Output of a DFT surrogate for possibly hypothetical materials (not first-principles results).

Q: What does ML-r2SCAN give for an Au contact on GaP(001)?
A: The interfacial energy is 0.7 J/m^2.

Q: What does ML-r2SCAN give for a PtGa2 contact on InGaAs2(001)?
A: The interfacial energy is 0.9 J/m^2.

Q: What does ML-r2SCAN give for a TaNi2Ga contact on ZnO(0001)?
A: The interfacial energy is 0.0 J/m^2.

Q: What does ML-r2SCAN give for an In contact on c-BN(001)?
A: The interfacial energy is 4.7 J/m^2.

Task: estimate the ML-r2SCAN result for a V3Si contact on diamond(111).
Answer: interfacial energy 3.1 J/m^2

Q: What does ML-r2SCAN give for a NbAl3 contact on c-BN(110)?
A: The interfacial energy is 3.6 J/m^2.

Q: What does ML-r2SCAN give for a Ba contact on GaAs(110)?
A: The interfacial energy is -2.1 J/m^2.

Task: estimate the ML-r2SCAN result for Ru2B3 on c-BN(110).
Answer: interfacial energy 3.8 J/m^2

Task: estimate the ML-r2SCAN result for HfNi2Si2 on ZnO(000-1).
Answer: interfacial energy -1.8 J/m^2

Q: What does ML-r2SCAN give for PtIn2 on α-Ga2O3(0001)?
A: The interfacial energy is 1.4 J/m^2.

Q: What does ML-r2SCAN give for Pt2Ga3 on CdTe(001)?
A: The interfacial energy is 0.7 J/m^2.

Task: estimate the ML-r2SCAN result for a CoSn2 contact on α-Ga2O3(0001).
Answer: interfacial energy 0.9 J/m^2

Q: What does ML-r2SCAN give for a CoSi contact on c-BN(001)?
A: The interfacial energy is 4.4 J/m^2.

Task: estimate the ML-r2SCAN result for a ReB2 contact on GaP(110).
Answer: interfacial energy 2.5 J/m^2

Task: estimate the ML-r2SCAN result for ErH2 on ZnSe(110).
Answer: interfacial energy -0.7 J/m^2

Q: What does ML-r2SCAN give for an Y2C contact on AlAs(001)?
A: The interfacial energy is -1.1 J/m^2.

Q: What does ML-r2SCAN give for Au5Sn on 6H-SiC(0001)?
A: The interfacial energy is 1.1 J/m^2.

Task: estimate the ML-r2SCAN result for a Sc2Pt contact on Si(001), with Mo segregation.
Answer: interfacial energy 0.2 J/m^2

Q: What does ML-r2SCAN give for a PdSb contact on Ga2AsSb(001)?
A: The interfacial energy is 0.6 J/m^2.

Q: What does ML-r2SCAN give for a PtSn contact on BAs(001)?
A: The interfacial energy is 0.8 J/m^2.

Q: What does ML-r2SCAN give for FeAl on InP(001)?
A: The interfacial energy is 0.7 J/m^2.

Q: What does ML-r2SCAN give for an ErAu2 contact on CdS(000-1)?
A: The interfacial energy is -0.6 J/m^2.

Q: What does ML-r2SCAN give for an YPb3 contact on β-Ga2O3(001)?
A: The interfacial energy is -1.7 J/m^2.

Q: What does ML-r2SCAN give for TiB2 on InGaP2(001)?
A: The interfacial energy is 1.8 J/m^2.